Q: What does ML-r²SCAN+rVV10 give for bilayer Nb2PdS6 (remark: this method failed a lab check)?
A: The work of adhesion is 0.350 J m-2.